Sc-Mg-Mn compound Sc2MgMn (Fm-3m, #225) | ML-DFT (r2SCAN) | states at the Fermi level 0.87 per eV per atom